PbK2Cl5 (I4mm) was studied in ML-r2SCAN+U+rVV10, where its predicted direct gap Eg^dir equals 1.00 eV.
GaInSrS3 (P2/m) was studied in ML-DFT (r2SCAN), where its predicted direct gap Eg^dir equals 1.87 eV.
Within ML-r2SCAN+rVV10, C5H16CdCl2O9P2 (P-1) is found to have a predicted direct gap Eg^dir of 5.07 eV.
BiNdO2Br2 (P4mm) was studied in ML-hybrid DFT (HSE06) (remark: 4f levels left out), where its predicted direct gap Eg^dir equals 3.61 eV.
Within ML-r2SCAN+rVV10, H3OBr (Pnma) is found to have a predicted direct gap Eg^dir of 4.99 eV.
Within ML-hybrid DFT (HSE06), NbCd2BiO6 (R3) is found to have a predicted direct gap Eg^dir of 3.71 eV.
Within ML-r2SCAN+rVV10, C9K15CoNO7Pt2 (P2) is found to have a predicted direct gap Eg^dir of 0.90 eV.
IrCd2K3O6 (R-3) was studied in ML-hybrid DFT (HSE06), where its predicted direct gap Eg^dir equals 1.30 eV.
Within ML-r2SCAN+U, V6Cu11O26 (P-1) is found to have a predicted direct gap Eg^dir of 1.54 eV.
Within ML-DFT (r2SCAN), Rb2Ag(SCN)3 (P21/c) is found to have a predicted direct gap Eg^dir of 3.73 eV.
CeSnK2Se4 (P2/m) was studied in ML-r2SCAN+rVV10, where its predicted direct gap Eg^dir equals 0.30 eV.
Within ML-r2SCAN+rVV10, Sr2Mg5Te4Pb6Se9 (Pmc2_1) is found to have a predicted direct gap Eg^dir of 1.40 eV.
Within ML-hybrid DFT (HSE06), Cs2PbTa2O7 (Imm2) is found to have a predicted direct gap Eg^dir of 4.60 eV.
Within ML-r2SCAN+U, NiVO4 (C2/c) is found to have a predicted direct gap Eg^dir of 0.90 eV.
CaPClF4 (P21/m) was studied in ML-hybrid DFT (HSE06), where its predicted direct gap Eg^dir equals 5.62 eV.
Within ML-hybrid DFT (HSE06), Al12CuY8K3O24 (R-3m) is found to have a predicted direct gap Eg^dir of 1.42 eV.